Surrogate-model predictions

monoclinic HfO2 (P21/c), Re in place of one Hf atom beside Mn in place of one Hf atom; estimated HSE06; fixed-charge binding energy for Mn_Hf(0) + Re_Hf(+3) → Mn_Hf–Re_Hf(+3): 0.14 eV
monoclinic ZrO2, interstitial Pt with charge +4; estimated r2SCAN; migration barrier: 3.5 eV
SiC (F-43m), Hf migration by the vacancy mechanism, 3C, on Si's site, paired with a vacancy of Si, charge -2; estimated HSE06; migration barrier: 4.22 eV
wurtzite AlN, As_N-Li_i complex; ML-predicted HSE06 (remark: shallow levels aren't counted); +2/+1 charge-state transition energy above the VBM: 0.76 eV
beta-Ga2O3 (C2/m), Cu_i-N_i complex; ML-estimated HSE06; binding energy of the complex formed via Cu_i(+1) + N_i(0) → Cu_i–N_i(+1): 0.57 eV
c-Si, Na_i-Ni_i pair; estimated HSE06; pair binding energy (Na_i(+1) + Ni_i(0) → Na_i–Ni_i(+1)): 0.06 eV
zinc-blende GaAs, Si_int in the -2 charge state; ML-r2SCAN; migration barrier: 0.85 eV
wurtzite GaN, Mn_Ga-Mn_Ga complex; ML-estimated HSE06; defect-pair binding energy for Mn_Ga(-1) + Mn_Ga(0) → Mn_Ga–Mn_Ga(-1): 0.46 eV
2H-WS2, Na_i interstitial beside a Cl atom occupying a S site; ML-estimated HSE06; charge-conserving binding energy for Cl_S(0) + Na_i(+1) → Cl_S–Na_i(+1): -0.07 eV
θ-Al2O3 (C2/m), C_O-Ga_Al complex; ML-predicted HSE06; fixed-charge binding energy (q = +2): 0.24 eV
α-quartz SiO2, Al_Si-Cu_Si pair; ML-estimated HSE06; binding energy (positive if they attract) (between neutral defects): 1.1 eV
Hf0.5Zr0.5O2 in hafnia's polar orthorhombic form, with Hf and Zr in alternate (001) planes, Si_Zr substitution paired with an O atom at an interstitial site; estimated HSE06 (remark: shallow levels aren't counted); transition level above valence band (+1/0): 1.13 eV